Estimates, from a fitted model

# ML-estimated forbidden gap [eV]; ML-estimated T_m [kelvin]; ML-estimated heat conductivity [W m⁻¹ K⁻¹]; ML-estimated static relative permittivity; ML-estimated high-frequency dielectric constant
RbSmSnSe4 | 1.89 1182 0.79 11.3 5.6
Sm(AgSe)3 | 1.11 1259 0.46 16.1 8.5
CuAl₀.₁Ga₀.₉Te₂ | 1.35 1103 4.6 11.8 9.5
In₃AsSe₃ | 1.25 1169 1.5 12.4 7.6
Ho₃Ga₀.₈Al₀.₂S₆ | 2.85 1633 1.5 13.2 5.8
PtP₂Se₆ | 1.22 820 4.1 12.1 10.0
Cs₁.₅Rb₀.₅WO₄ | 5.40 1127 1.0 6.8 2.76
CaCo₂V₂O₈ | 1.80 1456 2.4 10.3 4.18
NI3 | 1.57 306 1.1 6.6 7.1
Cs₄Ba₄HgI₁₀Cl₄ | 3.96 836 0.32 7.7 3.19
AgCd₂LaS₄ | 1.98 1360 0.9 16.1 6.6
MgAg2GeS4 | 2.73 1169 0.66 7.9 5.3
Ag₄As₂Se₆S | 1.28 686 0.22 13.4 8.7
LiCu₃NbSe₄ | 2.25 1216 2.4 7.0 5.9
HoInS₃ | 1.98 1400 1.5 16.2 6.5
HgN₄Cl₂S₆ | 2.49 421 1.3 7.8 4.62
HfTi₂O₆ | 3.38 2161 3.4 37.6 5.3
Eu₁₃S₁₇Br₃ | 1.71 1774 1.5 13.5 6.6
In₀.₀₀₈Rb₀.₇₉₂Fe₁.₆SeS | 0.78 1170 1.7 10.6 5.8
Cd₃P₂Se₈ | 2.19 974 1.0 11.6 6.8
La₀.₈Y₀.₂H₃ | 2.08 1298 3.3 23.7 8.1
Ba₂NdVSe₆ | 0.73 1441 0.46 19.4 7.7
As₀.₁P₀.₉ | 0.39 861 9 12.7 10.5
Zr₀.₀₈In₀.₉₂N | 1.41 1681 20 14.4 6.6
NdS₀.₀₈Cu₀.₉₂TeO | 2.19 1698 2.0 18.3 8.0
Mg0.9Ba0.1CO3 | 6.89 1262 4.3 7.3 2.62
NaVCr₂O₆ | 1.91 1647 4.0 10.3 4.45
Cs2SnBr4.04Cl1.96 | 3.33 778 0.53 6.9 3.07
Na₁.₇Rb₀.₃O | 3.28 1122 2.7 9.5 2.75
CuGeSe₃ | 1.39 885 1.7 11.9 9.1
CsEr₀.₉₄Y₀.₀₆ZnSe₃ | 2.50 1514 0.9 11.1 5.2
La₃Mo₃.₉₆W₀.₀₄O₁₆F | 3.73 1505 1.9 12.9 3.97